Properties predicted by machine learning for known or invented materials (not simulated directly):

compound & space group & case & functional & remark & (+1/0) donor level above the valence band [eV] \\
\hline
monoclinic RhSrF5 & P21/c & O substitutional on F (O_F) & ML-r²SCAN with HSE06 band edges & further charges may be stable & 0.68 \\
tetragonal Zr4Sr3RaO12 & P4/mmm & O interstitial (O_i) & ML-r²SCAN with HSE06 band edges & further charges may be stable & 0.73 \\
MgGeP2 & I-42d & interstitial P & ML-HSE06 & further charges may be stable & 0.86 \\
trigonal SnSeS & P3m1 & Sb substitutional on Sn (Sb_Sn) & ML-DD-RSH-CAM & further charges may be stable & 1.21 \\
SrBi6O4(PO4)4 & P-1 & F on O's site & ML-r²SCAN with HSE06 band edges & further charges may be stable & 4.05 \\
rhombohedral TiZnO3 & R-3 & Si substitutional on Ti (Si_Ti) & ML-r²SCAN with HSE06 band edges & further charges may be stable & 0.78 \\
rhombohedral WAs6O12 & R-3 & Gd substitutional on As (Gd_As) & ML-r²SCAN with HSE06 band edges & further charges may be stable; 4f levels left out & 0.77 \\
monoclinic Bi2SrB4O10 & P21/c & N substitutional on O (N_O) & ML-HSE06 & further charges may be stable & 0.49 \\
Pb4Sn3O10 & I4/mmm & La on Pb's site & ML-HSE06 & further charges may be stable & 2.74 \\
orthorhombic HfCaSe3 & Pnma & Hf-on-Ca antisite (Hf_Ca) & ML-DD-RSH-CAM & further charges may be stable & 1.63 \\
triclinic TaZnO3F & P-1 & W substitutional on Ta (W_Ta) & ML-r²SCAN with HSE06 band edges & further charges may be stable & 4.10 \\
hexagonal WZnN2 & P63/mmc & H interstitial (H_i) & ML-HSE06 & further charges may be stable & 0.97 \\